Approximate values: calculated results with some random noise added.

Going by approximate HSE06, the Eb (neutral defects, positive = bound) for the (Al_Zn + Va_Zn) complex in monoclinic indium gallium zinc oxide (P2/m, No. 10, an ordered alloy) (remark: the host may rearrange around v_Zn(0)) should be 2.2 eV.
For C on P's site next to a vacancy of In in zinc-blende InP (F-43m) (remark: C_P–v_In(0) can rearrange into a lower defect; C_P–v_In can rearrange into a lower defect; v_In(0) can rearrange into a lower defect; the host may rearrange around v_In(0); v_In can rearrange into a lower defect), we find the approximate HSE06 Eb (neutral defects, positive = bound) to be 2.1 eV.
If approximate HSE06 is used for the (P_C + C_i) complex in 4H-carborundum (remark: P_C–C_i(0) is lower with its parts further apart), the resulting Eb (neutral defects, positive = bound) is about 1.51 eV.
Approximate HSE06 puts the Eb (neutral defects, positive = bound) for the (Mg_Hf + Mg_Hf) complex in baddeleyite-type hafnium dioxide (remark: the host may rearrange around Mg_Hf–Mg_Hf(0)) at about 0.82 eV.
At the approximate HSE06 level, the Eb (neutral defects, positive = bound) for the (Va_Ga + Va_N) complex in wurtzite gallium mononitride (P63mc, No. 186) is about 3.7 eV.
As for Bi on Si's site next to Se on Si's site in diamond cubic Si (Fd-3m), the Eb (neutral defects, positive = bound) with approximate HSE06 comes out at 1.26 eV.
When the (C_i + O_i) complex in elemental silicon-I is treated with approximate HSE06, the Eb (neutral defects, positive = bound) is 1.4 eV.
Within approximate HSE06, the Eb (neutral defects, positive = bound) for the (In_Ga + Zn_Ga) complex in beta-gallia comes to 0.4 eV.
For the (F_O + Va_Ti) complex in antiferrodistortive strontium titanium oxide (remark: sensitive to the host's soft mode; the perfect host can distort, which the reference lacks; the host may rearrange around F_O–v_Ti(0); F_O–v_Ti can rearrange into a lower defect; the host may rearrange around v_Ti(0); v_Ti can rearrange into a lower defect), the approximate HSE06 Eb (neutral defects, positive = bound) is about 2.52 eV.
We consider Mg on Si's site next to P on C's site in 4H-SiC (P63mc), for which the approximate HSE06 Eb (neutral defects, positive = bound) is 3.38 eV.
For the (Al_Hf + S_O) complex in m-hafnium dioxide (remark: a level of Al_Hf–S_O may be missing), the approximate HSE06 Eb (neutral defects, positive = bound) is about 2.7 eV.
Next is C on O's site next to a vacancy of O in alpha-quartz SiO2 (P3221) (remark: C_O–v_O(0) has rearranged away from the named sites), where approximate HSE06 puts the Eb (neutral defects, positive = bound) at 0.83 eV.
The approximate HSE06 number for the Eb (neutral defects, positive = bound) of interstitial O next to interstitial O in zinc-blende SiGe (F-43m, an ordered alloy) is about 0.86 eV.
